# Machine-learning estimates for real and hypothetical materials (not simulated directly)

When monoclinic Ba5CuGe2P4O20 (No. 9) is calculated with ML-r²SCAN and HSE06, the electronic contribution to the dielectric constant is 2.87. When orthorhombic CsAg2PSe3S (No. 40) is calculated with ML-DFT-r2SCAN, the electronic contribution to the dielectric constant is 5.51.